Estimated by a model fitted to DFT

Task: estimate the estimated hybrid DFT (HSE06) result for a Be-on-Hf substitution next to a Lu-on-Hf substitution in ferroelectric orthorhombic HfO2 (remark: shallow levels aren't counted).
Answer: E(+1/0) - E_VBM 0.76 eV

Task: estimate the ML-estimated hybrid DFT (HSE06) result for a S-on-C substitution next to a Ti-on-C substitution in 4H-SiC [P6_3mc] (remark: shallow levels aren't counted).
Answer: E(+3/+2) - E_VBM 0.14 eV